A fitted model's guesses for possibly hypothetical materials (not calculations):

## MnAl2O4 (manganese aluminum oxide) in Imma
ML-r²SCAN+U results
static dielectric constant: 10.1

## BeSnAsP in I212121
ML-r2SCAN results
static dielectric constant: 12.5

## KLaGe(CN2)4 in Pna21
ML-r2SCAN results
static dielectric constant: 8.0

## radium bismuth oxide (Ra2Bi2O5) in Cmmm
ML-r2SCAN results
static dielectric constant: 55.2

## rubidium magnesium cadmium fluoride (Rb24Mg3CdF32) in P3_1
ML-r²SCAN+U and HSE06 results
static dielectric constant: 6.9

## H9C13N3O5 in P-1
ML-r²SCAN+D4 results
static dielectric constant: 4.51

## RbTlCO3 in I4mm
ML-HSE06 results
static dielectric constant: 11.4

## Pd2B2O5 in Pmma
ML-r2SCAN results
static dielectric constant: 7.3

## Ca2MgBeGa4Si12O34 in P-1
ML-r2SCAN results
static dielectric constant: 7.8

## Sr(OH)Cl (strontium hydroxide chloride) in P6_3mc
ML-r2SCAN results
static dielectric constant: 6.6

## ScFe3Bi4F21 in C2/m
ML-r²SCAN+U and HSE06 results
static dielectric constant: 16.5

## barium silver protactinium sulfide (BaAg2Pa2S7) in I4/mmm
ML-r2SCAN results
static dielectric constant: 30.2

## yttrium hafnium vanadium oxide (YHf2VO8) in I-42m
ML-r²SCAN+U and HSE06 results
static dielectric constant: 22.5

## K5Cr3Bi2Se6S4 in P2
ML-r²SCAN and HSE06 results
static dielectric constant: 14.2

## V2Te2O9 in Fdd2
ML-r2SCAN results
static dielectric constant: 19.6

## K2GeTe3 in C2/m
ML-r2SCAN results
static dielectric constant: 8.9

## C4H5N3S in P21/c
ML-r²SCAN and r²SCAN+rVV10 results
static dielectric constant: 4.24

## YNbO4 (yttrium niobate) in P-1
ML-r2SCAN results
static dielectric constant: 18.0

## cerium silver chloride (CeAgCl5) in Pmn2_1
ML-r²SCAN and r²SCAN+rVV10 results
static dielectric constant: 10.0

## cobalt hafnium oxide (CoHf2O5) in Cmcm
ML-r²SCAN+U and HSE06 results
static dielectric constant: 13.2

## silver rhenium oxide (Ag3ReO5) in P3_121
ML-r2SCAN results
static dielectric constant: 11.8

## Ra4FeNO8 in Cmmm
ML-r²SCAN+U and HSE06 results
static dielectric constant: 20.1

## CaGe3O7 in P21/m
ML-r²SCAN+U and HSE06 results
static dielectric constant: 11.6